Ba4Sn6V8YZn [Cmme, No. 67] by ML-DFT (r2SCAN) -> plasma frequency ω_p 1.56 eV
HfSc2Tl [R3m, No. 160] by ML-DFT (r2SCAN) -> plasma frequency ω_p 2.70 eV
Co42Fe2In4Ir3Pd3 [P1, No. 1] by ML-DFT (r2SCAN) -> plasma frequency ω_p 3.71 eV
Ca2Cu3O9Y [P63cm, No. 185] by ML-r2SCAN+U -> plasma frequency ω_p 1.02 eV
ScAu2Pd [Cmcm] by ML-r2SCAN, from the Fermi surface -> mean intraband plasma frequency 4.40 eV
Ag10CaHfPd10YZr [C2, No. 5] by ML-DFT (r2SCAN) -> plasma frequency ω_p 3.70 eV
C3Ga8In2N3 [P-3m1, No. 164] by ML-DFT (r2SCAN) -> plasma frequency ω_p 3.63 eV
BaMgSi2 [Pnma, No. 62] by ML-DFT (r2SCAN) -> plasma frequency ω_p 1.82 eV
Mg6AuSn2 [Immm] by ML-DFT (r2SCAN) -> plasma frequency ω_p 4.03 eV
Ca2Zn3Ga [Fmmm] by ML-DFT (r2SCAN) -> Drude plasma frequency calculated with r2SCAN 4.82 eV
HgMg2Se5Y [P4/mmm, No. 123] by ML-r2SCAN+rVV10 -> plasma frequency ω_p 3.23 eV
Al2Ca5Li2Sr2 [Immm, No. 71] by ML-DFT (r2SCAN) -> plasma frequency ω_p 2.41 eV
AgIrSnTa [F-43m, No. 216] by ML-DFT (r2SCAN) -> plasma frequency ω_p 4.18 eV
N16H8Br4I3S12 [P-1] by ML-r2SCAN+rVV10 -> plasma frequency ω_p 0.82 eV
PtBiSb2 [C2/m] by ML-r2SCAN+rVV10 -> plasma frequency ω_p 5.49 eV
ScAlZn2Ga2Rh10 [Pbam] by ML-DFT (r2SCAN) -> plasma frequency ω_p 3.38 eV
AuBa5Ga [P21/m, No. 11] by ML-DFT (r2SCAN) -> plasma frequency ω_p 1.25 eV
Pd7Se3 [C2/m, No. 12] by ML-DFT (r2SCAN) -> plasma frequency ω_p 2.83 eV
La2Mg6Si3 [P-62m, No. 189] by ML-DFT (r2SCAN) -> plasma frequency ω_p 1.35 eV
In3Zn7 [P-1, No. 2] by ML-DFT (r2SCAN) -> plasma frequency ω_p 7.88 eV
As2In6SbSn3 [I4cm, No. 108] by ML-DFT (r2SCAN) -> plasma frequency ω_p 4.02 eV
C4HfNb2Sc [R3m, No. 160] by ML-DFT (r2SCAN) -> plasma frequency ω_p 4.18 eV
B6CrMoRe2Rh3 [Pm, No. 6] by ML-DFT (r2SCAN) -> plasma frequency ω_p 3.01 eV
In2LaSe4 [Imma, No. 74] by ML-r2SCAN+rVV10 -> plasma frequency ω_p 2.59 eV